Surrogate-model predictions

With ML-estimated r2SCAN+rVV10, we obtain for Pm-3n V3Si(111) grown on R-3m Bi3Se4(0001) a W_sep of 3.16 J m-2.

Calculations on Ta(110) on YSi(111) (CrB structure) with ML-estimated r2SCAN+rVV10 (remark: this method has passed no lab check, and failed one on pairs that react) yield a W_sep of 3.16 J m-2.

With ML-estimated r2SCAN+rVV10, we obtain for Fm-3m La(100) grown on R-3c LaCuO3(01-12) a W_sep of 7 J m-2.

Calculations on a V(110)/LiGaO2(100) (β-NaFeO2 type) stack with ML-estimated r2SCAN+rVV10 (remark: this method failed a lab check: a work of adhesion's change between two substrates) yield a W_sep of 2.8 J m-2.

Calculations on Cmcm ZrSi2(010) grown on Pnma NaMgF3(010) with ML-estimated r2SCAN+rVV10 (remark: this method failed a lab check: work of separation) yield a W_sep of 1.43 J m-2.

Calculations on Fm-3m Li2S(111) grown on P213 RuGe(100) with ML-estimated r2SCAN+rVV10 yield a W_sep of 0.99 J m-2.

With ML-estimated r2SCAN+rVV10, we obtain for Fm-3m LiI(110) grown on Pnma LaInO3(001) a W_sep of 1.22 J m-2.

With ML-estimated r2SCAN+rVV10, we obtain for Pm-3m NdCd(110) grown on Pm-3m TmTl(111) a W_sep of 1.81 J m-2.

Calculations on P4/mmm FePt(001) grown on C2/m Nb2Se(100) with ML-estimated r2SCAN+rVV10 yield a W_sep of 3.42 J m-2.

With ML-estimated r2SCAN+rVV10, we obtain for Im-3m Na(110) on P-3m1 La2O2S(0001) (remark: this method failed a lab check: work of separation) a W_sep of 0.39 J m-2.

Calculations on Cm AlGa3N4(010) [wurtzite (11-20)] on Pbcm TlF(100) with ML-estimated r2SCAN+rVV10 yield a W_sep of 0.59 J m-2.

Calculations on Pm-3m BaSnO3(100) grown on Fm-3m Li2S(111) with ML-estimated r2SCAN+rVV10 yield a W_sep of 1.21 J m-2.

Calculations on I-42d ZnSnSb2(110) grown on F-43m ZnS(110) with ML-estimated r2SCAN+rVV10 yield a W_sep of 0.43 J m-2.

With ML-estimated r2SCAN+rVV10, we obtain for Pm-3m NbO(100) grown on Im-3m Fe(100) a W_sep of 5.09 J m-2.

Calculations on Pnma MoGe2(100) grown on Cmcm Ca3VN3(010) with ML-estimated r2SCAN+rVV10 (remark: this method failed a lab check: work of separation) yield a W_sep of 1.16 J m-2.

Calculations on C2/m Ni3Sn4(001) on P-6m2 WN(10-12) with ML-estimated r2SCAN+rVV10 yield a W_sep of 3.61 J m-2.

With ML-estimated r2SCAN+rVV10, we obtain for F-43m SiC(110) grown on P4/nmm SrHCl(001) a W_sep of 0.36 J m-2.

With ML-estimated r2SCAN+rVV10, we obtain for Pnnm Zr2Se(100) grown on Fm-3m Au(110) a W_sep of 2.24 J m-2.

Calculations on P6/mmm HfB2(11-20) on Pnma PtSi(101) with ML-estimated r2SCAN+rVV10 yield a W_sep of 3.83 J m-2.

Calculations on Cmmm Ta5B6(010) grown on R-3m RbLuO2(10-14) with ML-estimated r2SCAN+rVV10 (remark: this method failed a lab check: work of separation) yield a W_sep of 1.35 J m-2.

With ML-estimated r2SCAN+rVV10, we obtain for Pnma MgB4(101) grown on P4/nmm PrOI(001) a W_sep of 0.38 J m-2.

With ML-estimated r2SCAN+rVV10, we obtain for P42/mnm TaO2(110) grown on C2/m Pt3Si(110) a W_sep of 1.89 J m-2.

With ML-estimated r2SCAN+rVV10, we obtain for P6422 TaSi2(10-11) on P-3m1 ThCu2P2(0001) (remark: this method failed a lab check: work of separation) a W_sep of 1.78 J m-2.

Calculations on Pm-3m TbMg(100) grown on P-3m1 CaI2(0001) with ML-estimated r2SCAN+rVV10 (remark: this method failed a lab check: work of separation) yield a W_sep of 0.59 J m-2.

With ML-estimated r2SCAN+rVV10, we obtain for P-3m1 La2O2Se(0001) grown on P-3m1 Ac2O3(0001) a W_sep of 2.02 J m-2.

With ML-estimated r2SCAN+rVV10, we obtain for Cmcm Nb2B3(010) on F-43m LiZnN(110) (remark: this method failed a lab check: work of separation) a W_sep of 3.39 J m-2.

Calculations on P6/mmm YCu5(11-21) grown on P42/mnm RuO2(100) with ML-estimated r2SCAN+rVV10 yield a W_sep of 2.8 J m-2.

Calculations on Pm-3m YbPd(110) grown on Cmcm Nb2B3(010) with ML-estimated r2SCAN+rVV10 yield a W_sep of 2.61 J m-2.

With ML-estimated r2SCAN+rVV10, we obtain for Pm-3m NiAl(111) grown on Fm-3m CaO(100) (remark: this method failed a lab check: work of separation) a W_sep of 1.42 J m-2.

With ML-estimated r2SCAN+rVV10, we obtain for Fm-3m VN(100) grown on P4/nmm BiOBr(001) (remark: this method failed a lab check: work of separation) a W_sep of 0.53 J m-2.

Calculations on Fm-3m PtSn2(110) on P-4m2 Ga2AsP(100) [zincblende (110)] with ML-estimated r2SCAN+rVV10 (remark: this method failed a lab check: work of separation) yield a W_sep of 0.86 J m-2.

With ML-estimated r2SCAN+rVV10, we obtain for I-42d CuPN2(110) on Pmn21 AgCu2PS4(010) a W_sep of 0.83 J m-2.